Estimates, from a fitted model

For each compound: ML-estimated dielectric constant; ML-estimated highest phonon frequency [meV]; ML-estimated modulus of compression [GPa]
Na2SiP4O13 (space group P-1) 5.4 161 46.8
Ca$_{4}$GdB$_{1.2}$La$_{1.8}$O$_{10}$ 18 124 114
Cs$_{2}$H$_{8}$Ru$_{4}$O$_{13}$ 9 303 30.8
LiMg$_{0.3}$Zn$_{0.7}$PO$_{4}$ 7.3 142 86
K$_{2}$Lu$_{2}$B$_{2}$TeS$_{10}$ 11 103 30.1
Al2Te2O9 11 109 170
SrHfTiO5 41 105 136
Fe$_{0.6}$O$_{4}$VY$_{0.4}$ (space group #141) 14 115 116
YbTaTiS$_{6}$ 44 49.2 49.7
Cd(BrO$_{3}$)$_{2}$ 7.6 104 25.4
LaCu3Bi2SbO10 28 85.0 110
Sr$_{4}$GdB$_{3}$O$_{10}$ 11 157 91
Sr$_{6}$In$_{2}$Mo$_{3}$O$_{18}$ 23 103 123
Mn$_{4}$ZnGa$_{4}$S$_{11}$ 11 50.9 55
SbNbMo$_{2}$O$_{8}$ 41 105 149
Sr$_{3}$N$_{2}$ 17 52.8 61
SrZr(GeO$_{3}$)$_{3}$ 10 113 103
Ca4NdO10Rh3 15 81.6 152
Li2H4C4SO4 5.1 371 20.6
NbSnAlO6 20 108 208
MnGaO$_{3}$ 14 87.9 201
Sr$_{4}$Ti$_{5}$Ge$_{4}$O$_{22}$ 58 111 110
SrLa$_{2}$CoO$_{5}$ 26 86.4 116
Sr$_{2}$LaTaO$_{6}$ 29 94.1 130
Na2Sr4V4Se3O21 9 120 53
EuLi3Sb2 16 37.9 32.3
Sr3CaNb2S9 (space group P-3m1) 27 54.0 53
ScAlN$_{2}$ 20 91.9 177
Ba$_{8}$Re$_{2}$Te$_{3}$S$_{24}$ 12 57.0 31.3
La$_{2}$YbCoO$_{6}$ 25 82.6 155
KMg$_{0.4}$Cd$_{0.6}$Re$_{3}$O$_{12}$ 6.5 128 27.8
Cs$_{4}$Mo$_{5}$H$_{4}$Se$_{2}$O$_{23}$ (space group #5) 9 209 24.8